# Predictions of a model fitted to DFT for possibly hypothetical materials

[ML-r²SCAN] ordered SrIrAs0.5P0.5 in P-6m2: energy of formation = -0.92 eV per atom
[ML-r2SCAN+rVV10 on a learned potential's paths] TlHg5I11 in C2/m, Tl migration by the interstitial mechanism, charge: 1, path: the easiest: migration barrier = 0.64 eV
[ML-r2SCAN+rVV10] Pm-3n W(110) on Pnnm PtO2(010) (remark: this method failed a lab check): work of separation = 5.77 J/m²
[ML-r²SCAN] Zr71Nb29 metallic glass (remark: a learned potential made the glass): density = 6.99 g/cm³
[ML-RPBE] Y2Cu3In(10-17) slab in R-3m: adsorption energy of N by RPBE = -1.33 eV
[ML-r²SCAN] TiRh3 on AlP(001): interface energy = 0.19 J/m²
[ML-r²SCAN] Ni5TaSi4 in P4/mmm: shear modulus = 77 GPa
[ML-r2SCAN+rVV10] interface between Mg(0001) and anatase-type TiO2(101) (remark: this method failed a lab check): work of separation = 1.11 J/m²
[ML-r2SCAN+rVV10] two-layer MnSe (remark: this method failed a lab check): work of separation = 0.350 J/m²
[ML-r2SCAN+rVV10 with HSE06 band edges] cubic C(110) with a GaP(100) overlayer, coincidence cell 2: valence offset (film less substrate) = 0.35 eV
[ML-r2SCAN+rVV10 with HSE06 band edges] monolayer PdSe2 on a TiN(100) electrode (remark: this method failed a lab check): electron barrier = 0.66 eV
[ML-r²SCAN] ScAs/F-terminated diamond(110) interface: interface energy = -4.27 J/m²
[ML-HSE06] caesium fluoride in Fm-3m: electronic permittivity = 2.25
[ML-r2SCAN+rVV10] VW4Se10 in R3m, (11-20) surface: surface energy = 1.67 J/m²
[ML-r2SCAN+rVV10] ordered La2Se1.5S1.5 in P21/m, sulfur–selenium anti-site defect pair, charge: 0: energy to exchange two nearby atoms = 0.06 eV
[ML-r2SCAN+rVV10] NbAs2(001) covered by AgScSe2(10-10), coincidence cell 3 (remark: this method failed a lab check): work of separation = 1.73 J/m²
[ML-r2SCAN+rVV10] monolayer SnSe on a VSe2 electrode: unrelaxed work of separation = 0.40 J/m²
[ML-r²SCAN] ZnRhP in I41md (remark: without LO-TO splitting): top optical phonon = 397 cm⁻¹
[ML-r2SCAN+rVV10] ordered Cd0.75Zn0.25In2Se4 in P2/m: estimated band gap = 0.45 eV
[ML-HSE06 + SOC] Si0.59375Ge0.40625/ZnSe on GaAs(001) (remark: this method failed a lab check): electron barrier from the first layer into the second = 0.30 eV
[ML-HSE06] Sr6ZrSe8(111) slab in Fm-3m, from the bulk band edges: ionization potential = 4.41 eV
[ML-r²SCAN] LaNiCuSi2 in I-4m2: mean linear thermal expansion at 300 K = 11.2 ppm/K
[ML-r2SCAN with HSE06 band edges] TiZn3 on H-terminated diamond(110) (remark: this method failed a lab check): electron barrier = 4.91 eV
[ML-r2SCAN+rVV10] CaHfF6 in P-31m: energy of formation = -3.92 eV per atom
[ML-r2SCAN+rVV10 with HSE06 band edges] interface between Os(0001) and α-cristobalite-type SiO2(101): electron barrier = 4.04 eV
[ML-HSE06 + SOC] interface of In0.5625Ga0.4375As with GaAs on In0.875Al0.125As(001) (remark: this method failed a lab check): hole barrier from the first layer into the second = -0.19 eV
[ML-r2SCAN+rVV10] Be9AlInP8 in P2/c: mean lattice thermal conductivity with one isotope of each element at 300 K by the Boltzmann equation in r2SCAN = 5.8 W/(m K)
[ML-HSE06 + SOC] interface of In0.6875Al0.3125P with ZnS0.3125Se0.4375Te0.25 on ZnSe(001) (remark: this method failed a lab check): hole barrier from the first layer into the second = 0.01 eV
[an ML model of a learned potential] a-Ga0.67Al0.33O1.206N0.196: density = 3.92 g/cm³
[ML-r²SCAN] ZrBi2H in R3m: plasma frequency = 5.82 eV
[ML-r²SCAN] PrMoPO in P4/nmm: energy of formation = -1.99 eV per atom
[ML-HSE06] Al15Sn8SbO32 in P1: estimated band gap = 3.26 eV